Learned estimates of DFT results for real and hypothetical materials (not calculations)

Q: What does ML-r2SCAN+rVV10 give for Ru$_4$Ag$_3$Sb$_8$ [#121]?
A: The DOS(E$_F$) (with SOC) is 0.440 per eV per atom.

Task: estimate the ML-r²SCAN result for Sr$_9$Ga$_6$Pt$_2$Rh$_2$ [#12].
Answer: DOS(E$_F$) (with SOC) 0.574 per eV per atom

Task: estimate the ML-r²SCAN result for IrNi$_6$Au [#123].
Answer: DOS(E$_F$) (with SOC) 1.05 per eV per atom

Q: What does ML-r²SCAN give for ordered Ba$_{2.5}$Sr$_{0.5}$Pd$_2$ [#12]?
A: The DOS(E$_F$) (with SOC) is 0.440 per eV per atom.

Q: What does ML-r2SCAN+rVV10 give for Hf$_6$Sc$_9$Bi$_4$Te$_8$P$_6$ [#63]?
A: The DOS(E$_F$) (with SOC) is 0.305 per eV per atom.

Task: estimate the ML-r²SCAN result for LaIrH$_4$Si$_2$ [#123].
Answer: DOS(E$_F$) (with SOC) 0.189 per eV per atom

Task: estimate the ML-r²SCAN result for La2CuPt3Ga4 [P-4m2].
Answer: DOS(E$_F$) (with SOC) 0.609 per eV per atom

Q: What does ML-r²SCAN give for Hf$_2$Sn$_3$ [#83]?
A: The DOS(E$_F$) (with SOC) is 0.431 per eV per atom.

Q: What does ML-r²SCAN give for Ca$_2$Ni$_4$SnO$_3$ [#115]?
A: The DOS(E$_F$) (with SOC) is 0.386 per eV per atom.

Task: estimate the ML-r²SCAN result for BiMg$_3$In [#11].
Answer: DOS(E$_F$) (with SOC) 0.309 per eV per atom

Q: What does ML-r²SCAN give for PdPtSi$_2$ [#11]?
A: The DOS(E$_F$) (with SOC) is 0.263 per eV per atom.

Task: estimate the ML-r²SCAN result for Sc$_2$ZnSn$_2$ [#127].
Answer: DOS(E$_F$) (with SOC) 0.427 per eV per atom